bilayer of GeTe / ML-r2SCAN+rVV10 (remark: this method failed a lab check) / reversible work of separation per unit interface area: 0.34 J m⁻²
bilayer of Mo₂FeCl₁₀ / ML-r2SCAN+rVV10 (remark: this method failed a lab check) / reversible work of separation per unit interface area: 0.21 J m⁻²
bilayer PbBi2Te4 / ML-r2SCAN+rVV10 (remark: this method failed a lab check) / reversible work of separation per unit interface area: 0.31 J m⁻²
bilayer ZrNI / ML-r2SCAN+rVV10 (remark: this method failed a lab check) / reversible work of separation per unit interface area: 0.26 J m⁻²
bilayer of AsOCl / ML-r2SCAN+rVV10 (remark: this method failed a lab check) / reversible work of separation per unit interface area: 0.21 J m⁻²
bilayer of Sr₂CuO₂Cl₂ / ML-r2SCAN+rVV10 (remark: this method failed a lab check) / reversible work of separation per unit interface area: 0.33 J m⁻²
bilayer of V₂ClSe₄ / ML-r2SCAN+rVV10 (remark: this method failed a lab check) / reversible work of separation per unit interface area: 0.33 J m⁻²
bilayer of CuC₂Se₂O₆F₆ / ML-r2SCAN+rVV10 (remark: this method failed a lab check) / reversible work of separation per unit interface area: 0.20 J m⁻²
bilayer of ScTeS₃ / ML-r2SCAN+rVV10 (remark: this method failed a lab check) / reversible work of separation per unit interface area: 0.31 J m⁻²
bilayer Ti2PSe2 / ML-r2SCAN+rVV10 (remark: this method failed a lab check) / reversible work of separation per unit interface area: 0.37 J m⁻²
bilayer In2Si4O11 / ML-r2SCAN+rVV10 (remark: this method failed a lab check) / reversible work of separation per unit interface area: 0.31 J m⁻²
bilayer of LaPSe₄ / ML-r2SCAN+rVV10 (remark: this method failed a lab check) / reversible work of separation per unit interface area: 0.25 J m⁻²
bilayer of CdC₄Ga₂H₄Cl₂ / ML-r2SCAN+rVV10 (remark: this method failed a lab check) / reversible work of separation per unit interface area: 0.28 J m⁻²
bilayer TcO3F / ML-r2SCAN+rVV10 (remark: this method failed a lab check) / reversible work of separation per unit interface area: 0.28 J m⁻²
bilayer of CdHBr / ML-r2SCAN+rVV10 (remark: this method failed a lab check) / reversible work of separation per unit interface area: 0.22 J m⁻²
bilayer of LiOH / ML-r2SCAN+rVV10 (remark: this method failed a lab check) / reversible work of separation per unit interface area: 0.31 J m⁻²
bilayer of Li₂WS₄ / ML-r2SCAN+rVV10 (remark: this method failed a lab check) / reversible work of separation per unit interface area: 0.18 J m⁻²
bilayer Ge2Bi2Te5 / ML-r2SCAN+rVV10 (remark: this method failed a lab check) / reversible work of separation per unit interface area: 0.32 J m⁻²
bilayer of BaBi₂Se₄ / ML-r2SCAN+rVV10 (remark: this method failed a lab check) / reversible work of separation per unit interface area: 0.29 J m⁻²
bilayer of CaB₂N₂H₁₀ / ML-r2SCAN+rVV10 (remark: this method failed a lab check) / reversible work of separation per unit interface area: 0.28 J m⁻²
bilayer of SrHI / ML-r2SCAN+rVV10 (remark: this method failed a lab check) / reversible work of separation per unit interface area: 0.25 J m⁻²
bilayer of Pd₂SbSe₂ / ML-r2SCAN+rVV10 (remark: this method failed a lab check) / reversible work of separation per unit interface area: 0.57 J m⁻²
bilayer of GeP₂S₆ / ML-r2SCAN+rVV10 (remark: this method failed a lab check) / reversible work of separation per unit interface area: 0.26 J m⁻²
bilayer of Au₂AgTe₄ / ML-r2SCAN+rVV10 (remark: this method failed a lab check) / reversible work of separation per unit interface area: 0.48 J m⁻²